These calculated values have been blurred a little, so none is exact

{"compound": "HfZrO4", "space_group": "Pc", "system": "Mg on Hf's site next to Ta on Hf's site, an ordered alloy", "method": "approximate HSE06", "(0/-1) level measured from the valence band maximum [eV]": 1.2}
{"compound": "monoclinic HfO2", "system": "Sr on Hf's site next to Zr on Hf's site", "method": "approximate HSE06", "remark": "the host may rearrange around Sr_Hf–Zr_Hf(+2); the host may rearrange around Sr_Hf(+2)", "Fermi-level-dependent binding energy at the host's own trapped hole's level [eV]": -0.34}
{"compound": "rutile GeO2", "space_group": "P42/mnm", "system": "single Si atom replacing Ge in the first coordination shell of an extra H atom between lattice sites", "method": "approximate HSE06", "neutral binding energy [eV]": 0.06}
{"compound": "zinc-blende GaAs", "space_group": "F-43m", "system": "nearest-neighbor pair of O replacing an As atom and substitutional Be on the Ga sublattice", "method": "approximate HSE06", "remark": "the host may rearrange around Be_Ga–O_As(-2)", "transition level for 0/-2 relative to the VBM [eV]": 0.66}